These calculated values have been blurred a little, so none is exact

Within approximate HSE06 hybrid DFT, a substitutional boron impurity at the silicon site next to a substitutional boron impurity at the silicon site in zircon-type hafnium(IV) silicate (remark: the host may rearrange around B_Si–B_Si(0)) is found to have an Eb for neutral defects (energy cost of separating the pair) of 0.25 eV.